Output of a DFT surrogate.

With ML-r2SCAN+rVV10, we obtain for HgSnS3 in C2/c, No. 15 (temperature: 300) a Tr(κL)/3 of the isotopically pure material at 300 K (BTE, r2SCAN functional) of 1.01 W/mK.

Calculations on an O substitutional on S (O_S) in BiAsS4 in Ibca, No. 73 (at the defect's most favorable μ limit) with ML-r2SCAN+rVV10 with HSE06 band edges (remark: further charges may be stable) yield a formation energy (EF = Eg/2) of 0.39 eV.

Calculations on VNiPd in Imm2 with ML-r2SCAN meta-GGA yield a modulus of rigidity of 80 GPa.

Calculations on Be35MoO36 in P3m1, No. 156 with ML-r2SCAN meta-GGA (remark: without LO-TO splitting) yield a highest-frequency Γ mode without LO–TO splitting of 1052 1/cm.

With ML-HSE06 hybrid DFT, we obtain for Cu3PO4 in P-43m an estimated bandgap energy of 0.99 eV.

Calculations on AlP0.25Sb0.75/Al0.9375Ga0.0625Sb on In0.75Al0.25As(001) with ML-HSE06 with spin–orbit coupling (remark: this method failed a lab check) yield a CBM of Al0.9375Ga0.0625Sb relative to AlP0.25Sb0.75 of 0.15 eV.

With ML-r2SCAN and r2SCAN+rVV10, we obtain for CaCdTe2 in Pmn21, No. 31 an ε(0) of 9.5.

Calculations on Sm2ZrN3 in P-3m1, No. 164 with ML-r2SCAN meta-GGA (remark: 4f levels left out) yield an estimated bandgap energy of 0.00 eV.

Calculations on Ce5Sc4 in P4/mmm with ML-r2SCAN meta-GGA yield a bulk modulus B0 of 39.3 GPa.

Calculations on O vacancy in La3YO6 in Ia-3 with ML-r2SCAN with HSE06 band edges (remark: further charges may be stable) yield a (1+/0) level relative to the valence band maximum of 3.98 eV.

Calculations on a N substitutional on O (N_O) in Ba4PtO6 in R-3c, No. 167 (at the defect's most favorable μ limit) with ML-r2SCAN+rVV10 with HSE06 band edges (remark: further charges may be stable) yield a formation energy (EF = Eg/2) of 3.24 eV.

With ML-HSE06 hybrid DFT, we obtain for the (010) surface of Hg4SiO4 in C2/c (from the bulk band edges) an ionization potential (IP) of 6.38 eV.